Approximate values: calculated results with some random noise added.

What does approximate r2SCAN+rVV10 with HSE06 band edges give for the Schottky barrier Φn of NiB(111) on top of CuInO2(01-12) (remark: this method failed a lab check: a barrier's change between two metals on one substrate)? about 0.88 eV.
This section concerns Ti5Te4(110) on top of CdSnAs2(110) (remark: this method failed a lab check: a barrier's change between two metals on one substrate), whose Schottky barrier Φn in approximate r2SCAN+rVV10 with HSE06 band edges is about -0.19 eV.
Approximate r2SCAN+rVV10 with HSE06 band edges | P4/mmm FePd(101) on Fdd2 PdF4(010) (remark: this method failed a lab check: a barrier's change between two metals on one substrate) | Schottky barrier Φn | about 0.55 eV
Approximate r2SCAN with HSE06 band edges Schottky barrier Φn for ErGa3 on a 3C-SiC(110) substrate (remark: this method failed its lab check; 4f levels left out): 0.5 eV.
Going by approximate r2SCAN+rVV10 with HSE06 band edges, the Schottky barrier Φn for P63/mmc Hf(10-10) on P-1 HfZrO4(001) [baddeleyite (001)] (remark: this method failed a lab check: a barrier's change between two metals on one substrate) should be 0.3 eV.
